Estimates, from a fitted model

For each compound: ML-estimated total thermal conductivity [W m⁻¹ K⁻¹]; ML-estimated polycrystalline bulk modulus [GPa]; ML-estimated volume per atom [Å³]
Al0.29Fe0.71N | 28 163 10.62
La2Ga0.94Al0.06N3 [C2/c] | 2.9 123 15.59
Ca2Ge0.81Si0.19 | 1.2 40.0 28.3
Ga3Te6Ge2 | 1.3 30.4 29.6
YCd3P3 | 3.1 64 22.8
KAgBi2Te4 | 0.62 31.8 33.0
TlPC2S33 | 1.1 10.8 25.7
ScRhN [F-43m] | 15 219 12.54
Cu3NbS3Se | 3.0 43.8 20.8
CeH6N2O10 | 1.5 22.8 10.45
Hf3Ni3P4 | 6.2 181 14.14
TbYN2 | 7.4 170 14.69
NiO2 | 61 75 9.76
CaBa(SiO3)2 | 2.0 82 13.83
In7SbP6 | 11 65 26.6
RbCaLuF6 | 1.8 43.6 16.50
RbEuTi2O6 | 2.7 148 12.55
Y0.995Sm0.005VO4 | 10 133 13.31
Fe1.88Mg0.12SiO4 [Pnma] | 2.9 141 10.91
Ba0.04Sr0.96ZrSi2O7 | 2.6 119 13.24
RbInTe2 | 0.9 17.4 36.9
LiY0.9Lu0.1F4 | 4.9 82 11.91
CsDyO2 | 2.0 86 18.56
Y3O4F | 5.1 139 14.01